Estimates for ideal, clean interfaces

According to ML-r²SCAN+rVV10, Zn(0001) bonded to Ta-terminated Ta2N(10−11) (ε-Fe2N type) (remark: this method has passed no lab check, and failed one on pairs that react) has an interfacial cleavage energy of 3.43 J m-2. At the ML-r²SCAN+rVV10 level, R3m BaTiO3(11-20) on Pnma Ca3AsN(100) shows a work of separation (WoS) of 0.95 J m-2. According to ML-r²SCAN+rVV10, Fm-3m Al(110) on Pnma Ni2Ge(101) has a work of separation (WoS) of 3.03 J m-2. According to ML-r²SCAN+rVV10, orthorhombic LaScO3(100) on cubic HgF2(110) has a work of separation (WoS) of 2.34 J m-2. At the ML-r²SCAN+rVV10 level, cubic TbHg(111) on B2 HoHg(100) shows a work of separation (WoS) of 2.52 J m-2. According to ML-r²SCAN+rVV10, Pm-3n Mo3Ga(100) on P6/mmm YB2(10-11) has a work of separation (WoS) of 4.22 J m-2. According to ML-r²SCAN+rVV10, orthorhombic Fe3C(110) on body-centered cubic Li(110) has a work of separation (WoS) of 1.94 J m-2. According to ML-r²SCAN+rVV10, Ca(111) bonded to Y2Si2O7(111) (thortveitite type) (remark: this method failed a lab check: a work of adhesion's change between two substrates) has an interfacial cleavage energy of 1.38 J m-2. According to ML-r²SCAN+rVV10, rhombohedral perovskite LaCuO3(11-20) on tetragonal WSi2(101) has a work of separation (WoS) of 3.58 J m-2. According to ML-r²SCAN+rVV10, cubic Laves phase YPt2(111) on tetragonal NbPd3(112) has a work of separation (WoS) of 3.81 J m-2. According to ML-r²SCAN+rVV10, rhombohedral CuGaO2(11-20) on cubic Si(100) has a work of separation (WoS) of 1.65 J m-2. According to ML-r²SCAN+rVV10, cubic HfN(100) on orthorhombic Hf3AlN(010) has a work of separation (WoS) of 2.82 J m-2.